Surrogate-model predictions

Formula, Theory, Remark, Work of separation [J/m²]
Sc (0001)/quartz-type SiO2 (0001) interface, surrogate r2SCAN+rVV10, this method failed a lab check: a work of adhesion's change between two substrates, 0.4
cubic Ag3PO4 (100)/cubic NaCl (100), surrogate r2SCAN+rVV10, -, 0.6
Fm-3m Al(110) on Cmce Ga(111), surrogate r2SCAN+rVV10, -, 1.5
Al (001)/V-terminated SrVO3 (001) interface, surrogate r2SCAN+rVV10, "this method has passed no lab check, and failed one on pairs that react", 1.6
hexagonal MoSe2 (0001)/orthorhombic TlAgTe (001), surrogate r2SCAN+rVV10, -, 0.3
TaN (10-10) (P-62m)/fluorite-type PtIn2 (111), surrogate r2SCAN+rVV10, -, 2.4
bcc Cr (100)/cubic KCl (100), surrogate r2SCAN+rVV10, this method failed a lab check: work of separation, 0.3
hexagonal Nb3Te4 (10-10)/cubic LaPb3 (100), surrogate r2SCAN+rVV10, -, 1.2